Estimates for ideal, clean interfaces

Formula, Functional, Remark, Ideal work of separation [J/m²]
orthorhombic ZrSi (010) on hexagonal YB2 (11-20), ML-r²SCAN+rVV10, -, 2.53
hexagonal SrPd5 (0001) on tetragonal Li2CN2 (101), ML-r²SCAN+rVV10, this method failed a lab check: work of separation, 0.88
Pm-3m PaIr3(100) on R-3m CuAlO2(01-12), ML-r²SCAN+rVV10, this method failed a lab check: work of separation, 1.62
P21/m ZrS3(001) on Pna21 BeSiN2(010), ML-r²SCAN+rVV10, -, 0.31
AlB2-type YSi2 (10-10) on cubic HfN (100), ML-r²SCAN+rVV10, -, 1.82
Pd (001) in contact with Li2O (110) (antifluorite structure), ML-r²SCAN+rVV10, this method failed a lab check: a work of adhesion's change between two substrates, 1.43
α-Po (100) on orthorhombic Ti3B4 (001), ML-r²SCAN+rVV10, -, 2.32
L12 ScRh3 (111) on rock-salt KI (110), ML-r²SCAN+rVV10, this method failed a lab check: work of separation, 0.75
bcc Mo (110) on orthorhombic SiS2 (010), ML-r²SCAN+rVV10, this method failed a lab check: work of separation, 1.87
Sn (100) in contact with N-terminated Ta2N (0001) (ε-Fe2N structure), ML-r²SCAN+rVV10, "this method has passed no lab check, and failed one on pairs that react", 0.98
orthorhombic InS (010) on orthorhombic P (010), ML-r²SCAN+rVV10, -, 0.25
cubic NiAl (111) on trigonal Pd3P2S8 (0001), ML-r²SCAN+rVV10, this method failed a lab check: work of separation, 0.85